Estimates for ideal, clean interfaces

I222 Ag2BaSnS4(010) on I41/amd TiO2(101)
functional: ML-estimated r2SCAN+rVV10
ideal work of separation: 0.33 J/m^2

P63/mmc Ru(10-10) on R3m MoS2(0001)
functional: ML-estimated r2SCAN+rVV10
remark: this method failed a lab check: work of separation
ideal work of separation: 1.73 J/m^2

BaSnO3(110) (Pm-3m) grown on BaZrO3(110) (Pm-3m)
functional: ML-estimated r2SCAN+rVV10
ideal work of separation: 3.28 J/m^2

MoSi2(110) (I4/mmm) grown on La2O3(01-11) (P-3m1)
functional: ML-estimated r2SCAN+rVV10
remark: this method failed a lab check: work of separation
ideal work of separation: 1.25 J/m^2

Ta3AlC2(0001) (P63/mmc) grown on Mo2C(010) (Pbcn)
functional: ML-estimated r2SCAN+rVV10
ideal work of separation: 5.3 J/m^2

Sb2Te(0001) (P-3m1) grown on Ir3Si(001) (I4/mcm)
functional: ML-estimated r2SCAN+rVV10
ideal work of separation: 2.64 J/m^2

NdS(100) (Fm-3m) grown on CoSi2(110) (Fm-3m)
functional: ML-estimated r2SCAN+rVV10
ideal work of separation: 1.91 J/m^2

AuSn(10-11) (P63/mmc) grown on YSe(100) (Fm-3m)
functional: ML-estimated r2SCAN+rVV10
ideal work of separation: 1.35 J/m^2

ZrSi(001) (Cmcm) grown on ScTaO4(010) (P2/c)
functional: ML-estimated r2SCAN+rVV10
remark: this method failed a lab check: work of separation
ideal work of separation: 1.16 J/m^2

Pnma Ba3GeO(010) on Fm-3m RbI(110)
functional: ML-estimated r2SCAN+rVV10
ideal work of separation: 0.47 J/m^2

Ti3Al(0001) (P63/mmc) grown on Bi2Te3(0001) (R-3m)
functional: ML-estimated r2SCAN+rVV10
remark: this method failed a lab check: work of separation
ideal work of separation: 2.01 J/m^2

P-3m1 SiTe2(0001) on Pm-3m TiIr3(100)
functional: ML-estimated r2SCAN+rVV10
ideal work of separation: 3.06 J/m^2

PdSb2(111) (Pa-3) grown on VIr3(111) (Pm-3m)
functional: ML-estimated r2SCAN+rVV10
ideal work of separation: 2.89 J/m^2

W2B(101) (I4/mcm) grown on Sr3V2O8(01-12) (R-3m)
functional: ML-estimated r2SCAN+rVV10
remark: this method failed a lab check: work of separation
ideal work of separation: 1.52 J/m^2

TaNi3(001) (Pmmn) grown on Mg2V2O7(010) (P-1)
functional: ML-estimated r2SCAN+rVV10
remark: this method failed a lab check: work of separation
ideal work of separation: 1.35 J/m^2

YNiBi(110) (F-43m) grown on ScPtSb(110) (F-43m)
functional: ML-estimated r2SCAN+rVV10
ideal work of separation: 2.98 J/m^2

Pd(111) (Fm-3m) grown on Ir(111) (Fm-3m)
functional: ML-estimated r2SCAN+rVV10
ideal work of separation: 4.8 J/m^2

WSi2(110) (I4/mmm) grown on TaIr3(100) (Pm-3m)
functional: ML-estimated r2SCAN+rVV10
ideal work of separation: 5.47 J/m^2

Sb2S3(100) (Pnma) grown on V2MoO8(010) (Cmm2)
functional: ML-estimated r2SCAN+rVV10
ideal work of separation: 0.63 J/m^2

CuZn(110) on ScB2(10−11) (aluminium diboride structure)
functional: ML-estimated r2SCAN+rVV10
remark: this method has passed no lab check, and failed one on pairs that react
ideal work of separation: 2.69 J/m^2

Co(111) (Fm-3m) grown on Sm2O2S(0001) (P-3m1)
functional: ML-estimated r2SCAN+rVV10
remark: this method failed a lab check: work of separation
ideal work of separation: 1.72 J/m^2

Nb3Sn(100) (Pm-3n) grown on Cs2SnCl6(100) (Fm-3m)
functional: ML-estimated r2SCAN+rVV10
remark: this method failed a lab check: work of separation
ideal work of separation: 0.52 J/m^2

P42/mnm MoO2(100) on Pm-3m PaIr3(110)
functional: ML-estimated r2SCAN+rVV10
ideal work of separation: 2.26 J/m^2

LaBi(100) (Fm-3m) grown on Nb3Pt(100) (Pm-3n)
functional: ML-estimated r2SCAN+rVV10
ideal work of separation: 2.14 J/m^2